Output of a DFT surrogate for known or invented materials (not simulated directly).

Formula & Functional & Remark & Work of separation [J/m^2] \\
\hline
Nb(110)/δ-MoN-structured MoN(0001) stack & ML-r2SCAN+rVV10 & this method failed a lab check & 5.33 \\
W(110)/orthorhombic perovskite-structured LaGaO$_3$(100) stack & ML-r2SCAN+rVV10 & this method failed a lab check & 2.37 \\